| formula | symmetry | case | method | remark | E(1+/0) - E_VBM [eV] |
|---|---|---|---|---|---|
| ZnZrO3 | R-3 | interstitial Zn | ML-HSE06 | further charges may be stable | 4.4 |
| Hf2Y2O5Se2 | I4/mmm | niobium dopant on a hafnium site | ML-HSE06 | further charges may be stable | 1.4 |
| BAlN2 | Pmc21 | silicon dopant on a boron site | ML-HSE06 | further charges may be stable | 4.8 |
| cubic antiperovskite K3OI | - | fluorine dopant on an oxygen site | ML-HSE06 | further charges may be stable | 2.3 |
| Pd2La2O5 | P42/m | fluorine dopant on an oxygen site | ML-r2SCAN with HSE06 band edges | further charges may be stable | 2.1 |
| Ca3Al3NbSi2O14 | P321 | Cl on O's site | ML-HSE06 | further charges may be stable | 4.5 |
| ordered Y2Te0.5S2.5 | C2/m | nitrogen dopant on a sulfur site | ML-HSE06 | further charges may be stable | 0.2 |
| Ca6Ba3Te2Se4S3 | Cc | selenium self-interstitial | ML-HSE06 | further charges may be stable | 0.2 |
| Be3CdS4 | R3m | cadmium-on-sulfur antisite defect | ML-DD-RSH-CAM | further charges may be stable | 2.3 |
| Al2ZnNaN3 | P31m | titanium dopant on an aluminum site | ML-PBE0 | further charges may be stable | 2.8 |
| CoLa2RaS5 | I4/mcm | hydrogen at an interstitial site | ML-HSE06 | further charges may be stable | 1.7 |
| Ba4As2O | P63/mcm | vacancy on the arsenic sublattice | ML-HSE06 | further charges may be stable | 1.5 |
| ZnWO4 | P2/c | Al on Zn's site | ML-HSE06 | further charges may be stable | 4.0 |
| CdSiN2 | I-42d | vacancy on the nitrogen sublattice | ML-HSE06 | further charges may be stable | 2.9 |
| Al2Sr3P4 | C2/c | vacancy on the phosphorus sublattice | ML-DD-RSH-CAM | further charges may be stable | 1.6 |
| CaBi2Al4O10 | P21/c | O vacancy | ML-DD-RSH-CAM | further charges may be stable | 3.6 |
| Al5As3O3 | Pmm2 | platinum dopant on an aluminum site | ML-r2SCAN with HSE06 band edges | further charges may be stable | 0.5 |
| La10Se19 | P42/n | bromine dopant on a selenium site | ML-HSE06 | further charges may be stable | 1.0 |
| GeSiS4 | I-4 | Cl on S's site | ML-HSE06 | further charges may be stable | 2.2 |
| ordered MoSe0.5S1.5 | Pm | hydrogen at an interstitial site | ML-HSE06 | further charges may be stable | 1.0 |
| chalcopyrite Ga0.5Al0.5P | - | titanium dopant on an aluminum site | ML-DD-RSH-CAM | further charges may be stable | 0.8 |
| ZnMgSeS | R3m | aluminum dopant on a magnesium site | ML-HSE06 | further charges may be stable | 3.0 |
| ScN | Fm-3m | sulfur dopant on a nitrogen site | ML-r2SCAN with HSE06 band edges | further charges may be stable | 0.9 |
| Ag2InAlSe4 | I-4 | Ga on Al's site | ML-HSE06 | further charges may be stable | 0.0 |